Estimates from a network trained on simulations for real and hypothetical materials (not calculations):

tetragonal CoHoTeO6 (P42/m) was studied in ML-r2SCAN+U and HSE06, where its high-frequency dielectric constant equals 4.42.
orthorhombic GaGeAs (Imm2) was studied in ML-DFT (r2SCAN), where its electronic part of the relative permittivity at the r²SCAN level equals 13.9.
Mg2Ge3O8 (C2/m) was studied in ML-DFT (r2SCAN), where its high-frequency dielectric constant equals 3.30.
orthorhombic Bi2Be3Li4P2O13 (Cmc21) was studied in ML-hybrid DFT (HSE06), where its high-frequency dielectric constant equals 3.41.
Within ML-DFT (r2SCAN), ZnTi2O2(PO4)2 (P21/c) is found to have a high-frequency dielectric constant of 3.76.
hexagonal SnNi3Cu3TiO10 (P63/mmc) was studied in ML-r2SCAN+U and HSE06, where its high-frequency dielectric constant equals 4.99.
Within ML-DFT (r2SCAN), orthorhombic calcium lutetium zirconium oxide (Ca6Lu4ZrO14) (Pba2) is found to have an electronic part of the relative permittivity at the r²SCAN level of 3.74.
monoclinic Mn2Hf2Pr2S2O9 (P21) was studied in ML-DFT (r2SCAN), where its high-frequency dielectric constant equals 5.61.
triclinic AlY3KPS10 (P-1) was studied in ML-hybrid DFT (HSE06), where its high-frequency dielectric constant equals 4.63.
tetragonal calcium magnesium titanium oxide (CaMg30TiO32) (P4/mmm) was studied in ML-hybrid DFT (HSE06), where its high-frequency dielectric constant equals 3.05.
Within ML-hybrid DFT (HSE06), tetragonal BiLaOSe2 (P4/nmm) is found to have a high-frequency dielectric constant of 14.3.
Within ML-DFT (r2SCAN), orthorhombic lanthanum erbium telluride (LaErTe3) (Pnma) is found to have a high-frequency dielectric constant of 10.1.